Re(0001) on TiC(001) (rock salt structure); ML-r²SCAN+rVV10 (remark: this method failed a lab check); interface separation energy: 3.80 J m⁻²
CuAu(101) bonded to Mo-terminated Mo$_{3}$Si(001); ML-r²SCAN+rVV10 (remark: this method failed a lab check); interface separation energy: 3.11 J m⁻²
Pt3Sn(111) on VB(101) (CrB structure); ML-r²SCAN+rVV10 (remark: this method failed a lab check); interface separation energy: 3.70 J m⁻²
Os(0001) bonded to NbO(110); ML-r²SCAN+rVV10 (remark: this method failed a lab check); interface separation energy: 3.89 J m⁻²
Rh(111) bonded to TaC(110); ML-r²SCAN+rVV10 (remark: this method failed a lab check); interface separation energy: 5.14 J m⁻²
TiAl(101) bonded to PtCoO$_{2}$(11−20); ML-r²SCAN+rVV10 (remark: this method failed a lab check); interface separation energy: 4.18 J m⁻²
Pd(111) bonded to KCl(110); ML-r²SCAN+rVV10 (remark: this method failed a lab check); interface separation energy: 0.61 J m⁻²
La(111) on W-ended W2B(001) (CuAl2 structure); ML-r²SCAN+rVV10 (remark: this method failed a lab check); interface separation energy: 3.21 J m⁻²